Estimated by a model fitted to DFT

We ran ML-estimated HSE06 on mobile interstitial S [0] in GaP (zinc-blende) and found that its migration enthalpy is 1.07 eV. We ran surrogate HSE06 on the Se-on-O substitution next to a single Zn atom replacing Al in α-Al2O3 and found that its stabilization energy of the pair in Se_O(+3) + Zn_Al(+1) → Se_O–Zn_Al(+4) is 1.62 eV. We ran ML-HSE06 on the Zr_Sc-H_i complex in cubic Sc2O3 (remark: shallow levels aren't counted) and found that its ε(0/-2) referenced to the valence band edge is 5.5 eV. We ran surrogate HSE06 on Ag on Si's site next to Ag on Si's site in diamond cubic Si (space group Fd-3m) and found that its pair binding energy (Ag_Si(-1) + Ag_Si(-1) → Ag_Si–Ag_Si(-2)) is 1.55 eV. We ran estimated HSE06 on Au substituting for C next to P in place of one C atom in 4H-SiC (remark: shallow levels aren't counted) and found that its ε(0/-1) above the valence band maximum is 2.17 eV. We ran ML-r2SCAN on the -2 state of the O_C–V_C complex in C (diamond-cubic) and found that its diffusion barrier is 6.08 eV. We ran ML-HSE06 on one Sn atom in place of a host Al atom with a single Ti atom replacing La as its nearest neighbour in rhombohedral LaAlO3 and found that its reaction energy gain for Sn_Al(+1) + Ti_La(+1) → Sn_Al–Ti_La(+2) is 0.1 eV. We ran ML-estimated HSE06 on arsenic in place of one oxygen atom paired with a lanthanum atom occupying a zirconium site in m-ZrO2 (remark: shallow levels aren't counted) and found that its ε(+1/0) − E_V is 2.43 eV. We ran estimated HSE06 on a complex of a lithium atom occupying a silicon site and a silicon interstitial in α-quartz SiO2 and found that its binding energy (positive if they attract) (between neutral defects) is 9.76 eV. We ran ML-estimated r2SCAN on As_int with charge +1 in wurtzite ZnO and found that its migration barrier is 0.86 eV. When the Fe_Ga substitutional defect directly beside an interstitial F atom in zinc-blende GaAs is calculated with estimated HSE06 (remark: shallow levels aren't counted), the charge transition level (0/-1) below the conduction band minimum is 0.98 eV. We ran ML-HSE06 on the Ag_Ti-Li_Ti pair in anatase TiO2 (remark: shallow levels aren't counted) and found that its transition level above valence band (-2/-4) is 1.78 eV.